# A fitted model's guesses for known or invented materials (not calculations)

Formula; Method; Remark; Effective work function (EWF) [eV]
Ir3W on amorphous HfO2 with 7 O/nm² between them; ML-r2SCAN meta-GGA; "a learned potential made the glass; this method failed a lab check"; 5.6
crystalline Mo3HfN4 on top of amorphous HfSiO4, interfacial oxygen 7 nm⁻²; ML-r2SCAN meta-GGA; "a learned potential made the glass; this method failed a lab check"; 5.4